interface of In0.4375Ga0.5625As0.25P0.75 with InP, (001) orientation, at the in-plane lattice constant of InP by ML-HSE06+SOC (remark: this method failed a lab check) -> conduction band step from In0.4375Ga0.5625As0.25P0.75 to InP -0.07 eV